# Learned estimates of DFT results (not first-principles results)

Sr5Sn2P6 (P1) was studied in ML-DFT-HSE06, where its optical dielectric constant equals 7.82. In8Cu4BiSbS16 (P4_2/n) was studied in ML-r2SCAN and HSE06, where its optical dielectric constant equals 7.79.